Output of a DFT surrogate for known or invented materials (not first-principles results):

A Bi substitutional on Sn (Bi_Sn) in ZnIn₂SnP₄ [I4̄2m, No. 121] was studied in ML-r²SCAN with HSE06 band edges (remark: further charges may be stable), where its transition level above valence band (+1/0) equals 0.84 eV. Within ML-DD-RSH-CAM, an O antisite on the Y site (O_Y) in yttrium oxide nitrate [Aem2, No. 39] (remark: further charges may be stable) is found to have a transition level above valence band (+1/0) of 2.32 eV. A Ni substitutional on Bi (Ni_Bi) in dibismuth tritelluride [C2/m, No. 12] was studied in ML-r²SCAN+rVV10 with HSE06 band edges (remark: further charges may be stable), where its transition level above valence band (+1/0) equals 0.06 eV. A Ge-site vacancy (V_Ge) in Mg₂SnGeP₄ [I4̄, No. 82] was studied in ML-r²SCAN with HSE06 band edges (remark: further charges may be stable), where its transition level above valence band (+1/0) equals 0.52 eV.